Predictions of a model fitted to DFT for known or invented materials (not first-principles results):

ML-r2SCAN+U run on NbO10V3 (P2_1, no. 4), (100) facet finished: E_vac − E_VBM = 8.32 eV
ML-r²SCAN run on platinum digermanide (Fm-3m, no. 225), (331) facet finished: surface energy per unit area = 0.71 J/m2